Estimated by a model fitted to DFT

ML-r2SCAN+rVV10 predicts that Cu3AsS4(010) with a NiS(11-20) overlayer (remark: this method failed a lab check: work of separation) has a work of separation W_sep of 0.6 J/m².

ML-r2SCAN+rVV10 predicts that Pm-3m TiTc(110) on Pm-3m LaSn3(100) has a work of separation W_sep of 3 J/m².

ML-r2SCAN+rVV10 gives cubic La(110) with a Pd(111) overlayer a work of separation W_sep of 3.93 J/m².

ML-r2SCAN+rVV10 gives Fd-3m ZnFe2O4(111) on P-4m2 AlInAs2(100) [zincblende (110)] a work of separation W_sep of 1.42 J/m².

ML-r2SCAN+rVV10 predicts that TiGa3(112) with a HoMg(100) overlayer has a work of separation W_sep of 2.69 J/m².

ML-r2SCAN+rVV10 gives YH2(111) with an In(101) overlayer a work of separation W_sep of 1.18 J/m².

ML-r2SCAN+rVV10 predicts that TaMoN(001) with a Cu(110) overlayer has a work of separation W_sep of 1.97 J/m².

ML-r2SCAN+rVV10 predicts that BiSe2(10-1) with a TaSi2(10-11) overlayer (remark: this method failed a lab check: work of separation) has a work of separation W_sep of 1.81 J/m².

ML-r2SCAN+rVV10 predicts that AgAlS2(110) with a SrZn2P2(10-11) overlayer has a work of separation W_sep of 0.53 J/m².

ML-r2SCAN+rVV10 gives P63/mmc VP(10-10) on Pna21 ZnCl2(010) (remark: this method failed a lab check: work of separation) a work of separation W_sep of 0.89 J/m².

ML-r2SCAN+rVV10 gives V3B2(100) with a TaO2(100) overlayer a work of separation W_sep of 2.46 J/m².

ML-r2SCAN+rVV10 gives Fe(110)/KBr(110) (remark: this method failed a lab check: a work of adhesion's change between two substrates) a work of separation W_sep of 0.5 J/m².

ML-r2SCAN+rVV10 predicts that Zr3GeO8(001) with a TiB2(0001) overlayer (remark: this method failed a lab check: work of separation) has a work of separation W_sep of 4.58 J/m².

ML-r2SCAN+rVV10 gives Cu(001)/Ca-ended CaZrO3(010) (remark: this method failed a lab check: a work of adhesion's change between two substrates) a work of separation W_sep of 1.11 J/m².

ML-r2SCAN+rVV10 gives CuPd(110) on C(0001) (graphite structure) (remark: this method failed its lab check) a work of separation W_sep of 0.54 J/m².

ML-r2SCAN+rVV10 predicts that PtCoO2(11-20) with a Ti3Se4(10-10) overlayer has a work of separation W_sep of 2.09 J/m².

ML-r2SCAN+rVV10 predicts that P63/mmc BaAgP(10-10) on F-43m CdSe(110) has a work of separation W_sep of 0.72 J/m².

ML-r2SCAN+rVV10 predicts that ZnSe2(110) with an AgAlSe2(101) overlayer has a work of separation W_sep of 0.65 J/m².

ML-r2SCAN+rVV10 predicts that Pm-3m PdCu3(111) on Pm-3m VRh3(100) has a work of separation W_sep of 4.17 J/m².

ML-r2SCAN+rVV10 predicts that PrPt2(110) with a CoSi2(110) overlayer has a work of separation W_sep of 3.5 J/m².

ML-r2SCAN+rVV10 gives AgGaS2(103) with a SrAg5(0001) overlayer (remark: this method failed a lab check: work of separation) a work of separation W_sep of 1.45 J/m².

ML-r2SCAN+rVV10 gives CoAl(110)/WB(110) (remark: this method has passed no lab check, and failed one on pairs that react) a work of separation W_sep of 3.92 J/m².

ML-r2SCAN+rVV10 predicts that Bi4Se3(0001) with a Ta(110) overlayer has a work of separation W_sep of 3.08 J/m².